These calculated values have been blurred a little, so none is exact.

The approximate HSE number for the migration barrier for 3D diffusion of interstitial Zr diffusion in zinc-blende gallium phosphide (1+ charge state, unpaired electrons: 3) (remark: If the spin changes on the way, to 1 unpaired electrons, the barrier in r2SCAN could be as low as 1.49 eV; If the spin changes on the way, to 1 unpaired electrons, the barrier in HSE06 could be as low as 1.59 eV) is 2.59 eV.
Using approximate r²SCAN, we find that the migration barrier for 3D diffusion for interstitial B diffusion in bcc tantalum is about 1.1 eV.
Using approximate HSE, we find that the impurity segregation energy (interface minus bulk Si$_{0.5}$Ge$_{0.5}$) for the Si$_{0.5}$Ge$_{0.5}$/Si(111) heterojunction with Pb on an interfacial Ge or Si site (1.95 x 10^14 cm^-2) (remark: the alloy is an ordered stand-in) is -0.13 eV.
With the approximate HSE functional, the migration energy in the (0 0 1) plane for Na migration by the interstitial mechanism in WSe2 (P63/mmc, bulk 2H, charge +1) (remark: r2SCAN's barrier changed by -0.11 eV from the smaller supercell to the larger, so it may not be converged in the cell's size) works out to about 1.3 eV.
Approximate r2SCAN with HSE06 band edges predicts the Φ$_{Bp}$ for zirconia covered by largely disordered HfRu, with 7 O/nm² at the interface (remark: a learned potential made the glass; doubtful) to be 3.63 eV.
System: substitutional Se on Ge or Si sites at the Si$_{0.5}$Ge$_{0.5}$/Ge(001) interface (1.55 x 10^14 cm^-2) (remark: the alloy is an ordered stand-in); functional: approximate HSE; substitutional impurity energy on the germanium site in the bulk region of Si$_{0.5}$Ge$_{0.5}$, referenced to the principal interface site: 0.00 eV.
Within the approximate HSE approximation, the band offset shift (Si$_{0.5}$Ge$_{0.5}$ − Si) for the Si$_{0.5}$Ge$_{0.5}$/Si(001) heterojunction with C on an interfacial Ge or Si site (1.69 x 10^14 cm^-2) (remark: the alloy is an ordered stand-in) takes the value 0.01 eV.
Here the E$_{m}$ (3D, upper bound) for interstitial Ru diffusion in 4H-silicon carbide (2+ charge state) is given by approximate r²SCAN as 4.57 eV.
With approximate r²SCAN, the charge-state transition level (0/−) referenced to the VBM for a vacancy–P defect pair (Va$_\text{O}$–P$_\text{Si}$) in alpha-quartz silica (P3$_{2}$21, No. 154) is 5.20 eV.
The approximate HSE prediction for the valence band offset of In$_{0.5}$Al$_{0.5}$As with respect to InP of the interface of In$_{0.5}$Al$_{0.5}$As grown on (001) InP is 0.07 eV.
Using approximate PBE0, we find that the charge-state transition level (2−/3−) referenced to the VBM for a vacancy–La defect pair (Va$_\text{O}$–La$_\text{Hf}$) in hafnon (hafnium silicate) is about 7.38 eV.
If you need the pairing energy (neutral pair from neutral constituents, positive if bound) for a Zn–Mg defect pair (Zn$_\text{Ga}$–Mg$_\text{Ga}$) in cubic gallium phosphide, approximate HSE gives about -0.1 eV.
For the relative energy E$_{rel}$ at the indium site in the 1st atomic plane of InP (main interface site taken as zero) of Mg in place of Ga or In at the interface of In0.5Ga0.5As on InP(001) (1.43×10¹⁴ per cm²), approximate HSE yields about -0.03 eV.
